crystal, symmetry, method, ε_ion
FeSr₂O₃Br, P4/nmm, ML-r2SCAN+U and HSE06, 10.5
GaLaSe₂, Cm, ML-r2SCAN and r2SCAN+rVV10, 10.0
BeZn₂BaO₄, I4̄2m, ML-r2SCAN meta-GGA, 8.6
YScB₂O₆, R3̄, ML-r2SCAN meta-GGA, 9.1
Nd2TeMo3O15, P21/c, ML-r2SCAN meta-GGA, 7.0
Tb3CuCrS7, P63, ML-r2SCAN meta-GGA, 8.7
CdMgTe₂, P3m1, ML-r2SCAN meta-GGA, 2.82
CaCsAs, P4/nmm, ML-r2SCAN and r2SCAN+rVV10, 6.0
C7H11NO8Sr, P-1, ML-r2SCAN and r2SCAN+rVV10, 2.19
NdK₃Sb₂O₆, P3̄m1, ML-r2SCAN meta-GGA, 6.4
Fe₄MnMg₂TeSe₆, P2₁/c, ML-r2SCAN and PBEsol+U, 4.03
Ba₃Pb₂Nd₃O₉Cl, C222₁, ML-r2SCAN meta-GGA, 27.9